Surrogate-model predictions

Crystal; Method; Remark; W_sep [J m-2]
I4/mcm CuAl2(211) on P6/mmm ThNi2(10-11); ML-estimated r²SCAN+rVV10; -; 3.02
I-42d SiO2(110) on P-1 Ca2V2O7(101); ML-estimated r²SCAN+rVV10; -; 1.65
RuAl(110) on TiO2-terminated cubic perovskite-type BaTiO3(001); ML-estimated r²SCAN+rVV10; this method failed a lab check: a work of adhesion's change between two substrates; 1.99
Rh2P(100)/CdO(100) interface; ML-estimated r²SCAN+rVV10; this method failed a lab check: work of separation; 1.88